Estimates for ideal, clean interfaces

Within ML-estimated r2SCAN+rVV10, tetragonal CrO2(110) on an orthorhombic YSi(111) substrate is found to have an ideal work of separation (W_sep) of 3 J m-2.